CdAg2SiPo4 (I-42m) by ML-HSE06+D3 => estimated E_gap 0.13 eV
MgNiZr2O6 (R3) by ML-DFT-HSE06 => estimated E_gap 5.30 eV
Mn28H22As4O2 (P-1) by ML-DFT-HSE06 => estimated E_gap 0.80 eV
AgZn8B21Te40 (P-4) by ML-DFT-HSE06 => estimated E_gap 1.58 eV
MoCu3Br2Cl6 (Pm-3m) by ML-DFT-HSE06 => estimated E_gap 0.00 eV
WNiHoNaO6 (P2_1) by ML-DFT-HSE06 (remark: 4f levels left out) => estimated E_gap 4.44 eV
Sr4Sb2O9 (Im-3m) by ML-DFT-HSE06 => estimated E_gap 3.70 eV
SnPtW (P4/nmm) by ML-DFT-HSE06 => estimated E_gap 0.00 eV
F3Sb (Pnma) by ML-DFT-HSE06 => estimated E_gap 5.82 eV
Co2Zr3P2 (Cmcm) by ML-DFT-HSE06 => estimated E_gap 0.00 eV
Cs2Mg3Cl8 (C2/m) by ML-DFT-HSE06 => estimated E_gap 6.29 eV
V5Ag8Na2Rb3Cs2O20 (C2) by ML-DFT-HSE06 => estimated E_gap 3.12 eV
Sc2La6As2Se5 (R-3m) by ML-GW (G0W0 from r2SCAN) => estimated E_gap 0.14 eV
CeCoF6 (R-3) by ML-DFT-HSE06 => estimated E_gap 2.40 eV
RbHoMo2O8 (I212121) by ML-DFT-HSE06 (remark: 4f levels left out) => estimated E_gap 4.97 eV
PbPtSnCaO6 (P1) by ML-DFT-HSE06 => estimated E_gap 2.48 eV
Cd2WTe4 (I-42m) by an ML model of an optimally tuned hybrid with spin-orbit coupling => estimated E_gap 1.31 eV
TcCrYCaO6 (P2_1) by ML-DFT-HSE06 => estimated E_gap 2.77 eV
LiRbSb2P4 (C2/c) by ML-DD-r2SCANH with spin-orbit coupling => estimated E_gap 1.65 eV
CaSb6O20P4 (P-1) by ML-DFT-HSE06 => estimated E_gap 4.62 eV
SrSb2Te4 (Pnma) by ML-DFT-HSE06 => estimated E_gap 0.83 eV
KLaTi2O6 (C2/c) by ML-DFT-HSE06 => estimated E_gap 5.67 eV
AlNdBaO4 (I4mm) by ML-GW (G0W0 from r2SCAN) (remark: 4f levels left out) => estimated E_gap 5.06 eV
GaLa4Se3 (Pm-3m) by ML-DFT-HSE06 => estimated E_gap 0.00 eV